Values estimated by a neural network for known or invented materials.

Q: What does ML-r2SCAN+rVV10 give for Ge7GdTh8SeCl47 (space group #1)?
A: The energy of the lowest non-ferromagnetic order relative to the ferromagnetic state is 0 meV per magnetic atom.

Q: What does ML-r2SCAN give for Ni2Cu (space group P-3m1)?
A: The energy of the lowest non-ferromagnetic order relative to the ferromagnetic state is 7 meV per magnetic atom.

Q: What does ML-r2SCAN+rVV10 give for HgRu2Pr2 (space group #127) (remark: 4f moments left out)?
A: The energy of the lowest non-ferromagnetic order relative to the ferromagnetic state is -2 meV per magnetic atom.

Task: estimate the ML-r2SCAN result for Ni5HfB2 (space group #71).
Answer: energy of the lowest non-ferromagnetic order relative to the ferromagnetic state 1 meV per magnetic atom

Task: estimate the ML-r2SCAN+rVV10 result for Zn2PdIrS5 (space group Pm).
Answer: energy of the lowest non-ferromagnetic order relative to the ferromagnetic state -5 meV per magnetic atom

Task: estimate the ML-r2SCAN+U result for Sr6Mn2Cr2O13 (space group P-4m2).
Answer: energy of the lowest non-ferromagnetic order relative to the ferromagnetic state -88 meV per magnetic atom

Task: estimate the ML-r2SCAN result for Pt6NiGa2Zn (space group #212).
Answer: energy of the lowest non-ferromagnetic order relative to the ferromagnetic state -1 meV per magnetic atom

Q: What does ML-r2SCAN give for Au3V4Be2Rb3K6O18 (space group #12)?
A: The energy of the lowest non-ferromagnetic order relative to the ferromagnetic state is -1 meV per magnetic atom.

Q: What does ML-r2SCAN give for Mn2CaGeN4 (space group #152)?
A: The energy of the lowest non-ferromagnetic order relative to the ferromagnetic state is -160 meV per magnetic atom.

Q: What does ML-r2SCAN+U give for Mg3IrO5 (space group Pmn21)?
A: The energy of the lowest non-ferromagnetic order relative to the ferromagnetic state is -7 meV per magnetic atom.

Task: estimate the ML-r2SCAN result for BaPuV2O8 (space group C2/m).
Answer: energy of the lowest non-ferromagnetic order relative to the ferromagnetic state -1 meV per magnetic atom

Task: estimate the ML-r2SCAN+U result for Ti8RuO16 (space group #2).
Answer: energy of the lowest non-ferromagnetic order relative to the ferromagnetic state -2 meV per magnetic atom